Estimates for ideal, clean interfaces

| Formula | Theory | Remark | Work of separation [J/m²] |
|---|---|---|---|
| Ce(001)/MgWO4(−111) interface | ML-r2SCAN+rVV10 | this method failed a lab check: a work of adhesion's change between two substrates | 2.17 |